Estimates, from a fitted model

# ML-estimated refractive index n; ML-estimated incompressibility [gigapascals]
Te₃SO₈: 2.0, 46.6
NiSiO₃ (nickel metasilicate) (R3̄c): 1.8, 175
LiTiAlO4: 2.0, 137
H5C2Br0.75Cl0.25: 1.6, 8.5
Fe₀.₉₇₅Mn₀.₀₁₇₃Cu₀.₀₀₀₇Mg₀.₀₀₅Ca₀.₀₀₂CO₃: 1.8, 118
Na₂SrS₂O₈: 1.5, 47.2
HoSeO₄F: 1.6, 71
CaCl₂O₆: 1.5, 24.6
Cd₂H₈Te₃P₂O₁₂: 1.8, 33.2
CaF0.06Cl1.94: 1.6, 28.8
Zn₀.₉₈₆Te₀.₇₅₅Sb₀.₀₇₇₇As₀.₁₈₁₃: 3.0, 53
KSc(SO₄)₂: 1.6, 29.6
InAs0.89Bi0.11: 3.6, 59
NaMgCl₃ (sodium magnesium chloride): 1.6, 29.4
Lu(HS)₃: 2.2, 33.0
Tb₆S₄FN₃: 2.5, 97
SN₂: 1.8, 8.9
Si₃Bi₂O₉: 1.9, 56
Ba₃Cr₂Si₄O₁₄: 1.8, 96
N₂H₁₂CaCl₄O₂: 1.6, 23.0
KAgC₂O₂: 1.8, 29.6
Ba₂Fe₂B₄O₁₁: 1.8, 82
Si₂Ag₄TeO₈: 2.0, 72
Fe₁.₅Al₀.₅O₃ (iron aluminum oxide): 2.4, 215
Mg₀.₀₂₉Hf₀.₀₂₉Y₀.₀₄₇₁Al₀.₈₉₄₉N: 2.2, 186
K₄SCl₂O₆: 1.5, 22.6
Ca₂TcO₄ (calcium technetium oxide): 2.2, 129
Cd₆BPO₁₀: 1.9, 117
Br₄CuH₄K₂O₂: 1.7, 16.5
Nd₃P₂N₅S₂: 2.5, 111
CsLaF₄ (cesium lanthanum fluoride): 1.5, 44.0
LaSc3S6: 2.8, 81